| formula | space group | theory | result |
|---|---|---|---|
| Hg2TcO6H | Cm, no. 8 | ML-r2SCAN with spin–orbit coupling | energy separation of the spin-split valence bands 16.9 meV |
| Al7Mg2 | P-3m1, no. 164 | ML-r2SCAN | bulk modulus B 74 GPa |
| Rh2SrGeSi | I4mm, no. 107 | ML-r2SCAN | imaginary part of the relative permittivity at 633 nm 14 |
| ordered Ba0.5Sr0.5CuAu2 | Amm2, no. 38 | ML-r2SCAN | ε″ (interband, 0.5 eV) 48 |
| Sm4Ca5O15 | P-3c1, no. 165 | ML-r2SCAN shifted to the HSE06 gap | refractive index at 589 nm (E ⊥ c) 1.9 |
| Rh3In | Pm-3m, no. 221 | ML-r2SCAN | √⟨v_F²⟩ 4.4 ×10⁵ m/s |
| Mn3ZrSi | Pnma, no. 62 | ML-r2SCAN | net magnetization 0.00 T |
| RuSrB3 | Aem2, no. 39 | ML-r2SCAN | ε″ (interband, 1.5 eV) 14 |